compound	theory	remark	result
β-Al₀.₅Ga₁.₅O₃/β-Al₀.₅In₀.₂₅Ga₁.₂₅O₃ interface, (001) orientation, at the in-plane lattice constant of β-Al₁.₂₅Ga₀.₇₅O₃	an ML model of a dielectric-dependent hybrid + SOC	this method failed a lab check	hole barrier from β-Al₀.₅Ga₁.₅O₃ into β-Al₀.₅In₀.₂₅Ga₁.₂₅O₃ -0.1 eV
AgNb0.75Sb0.25O3/CaSnO3 on LaAl0.5Ga0.5O3(001)	an ML model of a dielectric-dependent hybrid + SOC	this method failed a lab check	hole barrier from AgNb₀.₇₅Sb₀.₂₅O₃ into CaSnO₃ 1.6 eV
KNbO3/SrHf0.5Sn0.5O3 on KTa0.5Sb0.5O3(001)	an ML model of a dielectric-dependent hybrid + SOC	this method failed a lab check	hole barrier from KNbO₃ into SrHf₀.₅Sn₀.₅O₃ 0.7 eV
NaTa₀.₇₅Sb₀.₂₅O₃/KTa₀.₇₅Sb₀.₂₅O₃ interface, (001) orientation, at the in-plane lattice constant of BaZr₀.₅Ti₀.₅O₃	an ML model of a dielectric-dependent hybrid + SOC	this method failed a lab check	hole barrier from NaTa₀.₇₅Sb₀.₂₅O₃ into KTa₀.₇₅Sb₀.₂₅O₃ 0.1 eV
AgNbO₃/Sr₀.₅Pb₀.₅Sn₀.₅Ti₀.₅O₃ interface, (001) orientation, at the in-plane lattice constant of PbSnO₃	an ML model of a dielectric-dependent hybrid + SOC	this method failed a lab check	hole barrier from AgNbO₃ into Sr₀.₅Pb₀.₅Sn₀.₅Ti₀.₅O₃ 0.1 eV
AgSbO3/Ca0.5Pb0.5Sn0.5Ti0.5O3 on PbTiO3(001)	an ML model of a dielectric-dependent hybrid + SOC	this method failed a lab check	hole barrier from AgSbO₃ into Ca₀.₅Pb₀.₅Sn₀.₅Ti₀.₅O₃ -0.5 eV
β-Al₀.₅Ga₁.₅O₃/β-Al₀.₇₅Sc₀.₅Ga₀.₇₅O₃ interface, (2̄01) orientation, at the in-plane lattice constant of β-Al₁.₂₅In₀.₅Ga₀.₂₅O₃	an ML model of a dielectric-dependent hybrid + SOC	this method failed a lab check	hole barrier from β-Al₀.₅Ga₁.₅O₃ into β-Al₀.₇₅Sc₀.₅Ga₀.₇₅O₃ 0.1 eV
Sr₀.₅Ca₀.₅Zr₀.₇₅Hf₀.₂₅O₃/PbTiO₃ interface, (001) orientation, at the in-plane lattice constant of LaGaO₃	an ML model of a dielectric-dependent hybrid + SOC	this method failed a lab check	hole barrier from Sr₀.₅Ca₀.₅Zr₀.₇₅Hf₀.₂₅O₃ into PbTiO₃ -1.6 eV
β-Al0.75Ga1.25O3/β-In0.25Ga1.75O3 on β-Al0.25Ga1.75O3(−201)	an ML model of a dielectric-dependent hybrid + SOC	this method failed a lab check	hole barrier from β-Al₀.₇₅Ga₁.₂₅O₃ into β-In₀.₂₅Ga₁.₇₅O₃ -0.3 eV
PbHf0.25Sn0.75O3/SrHf0.5Ti0.5O3 on PbSnO3(001)	an ML model of a dielectric-dependent hybrid + SOC	this method failed a lab check	hole barrier from PbHf₀.₂₅Sn₀.₇₅O₃ into SrHf₀.₅Ti₀.₅O₃ 0.8 eV
Ba₀.₅Sr₀.₅Sn₀.₂₅Ge₀.₇₅O₃/PbTi₀.₂₅Ge₀.₇₅O₃ interface, (001) orientation, at the in-plane lattice constant of Ba₀.₅Pb₀.₅SnO₃	an ML model of a dielectric-dependent hybrid + SOC	this method failed a lab check	hole barrier from Ba₀.₅Sr₀.₅Sn₀.₂₅Ge₀.₇₅O₃ into PbTi₀.₂₅Ge₀.₇₅O₃ -0.7 eV
SrSnO₃/Ba₀.₅Ca₀.₅HfO₃ interface, (001) orientation, at the in-plane lattice constant of NdScO₃	an ML model of a dielectric-dependent hybrid + SOC	this method failed a lab check	hole barrier from SrSnO₃ into Ba₀.₅Ca₀.₅HfO₃ -0.2 eV
Ba₀.₅Ca₀.₅HfO₃/KTaO₃ interface, (001) orientation, at the in-plane lattice constant of SrTiO₃	an ML model of a dielectric-dependent hybrid + SOC	this method failed a lab check	hole barrier from Ba₀.₅Ca₀.₅HfO₃ into KTaO₃ 0.0 eV
KTa₀.₅Sb₀.₅O₃/BaSnO₃ interface, (001) orientation, at the in-plane lattice constant of Sr₀.₅Pb₀.₅TiO₃	an ML model of a dielectric-dependent hybrid + SOC	this method failed a lab check	hole barrier from KTa₀.₅Sb₀.₅O₃ into BaSnO₃ -0.1 eV
PbSnO₃/NaTaO₃ interface, (001) orientation, at the in-plane lattice constant of SrTiO₃	an ML model of a dielectric-dependent hybrid + SOC	this method failed a lab check	hole barrier from PbSnO₃ into NaTaO₃ 0.9 eV
β-Al0.75In0.5Ga0.75O3/β-AlGaO3 on β-Ga2O3(010)	an ML model of a dielectric-dependent hybrid + SOC	this method failed a lab check	hole barrier from β-Al₀.₇₅In₀.₅Ga₀.₇₅O₃ into β-AlGaO₃ 0.1 eV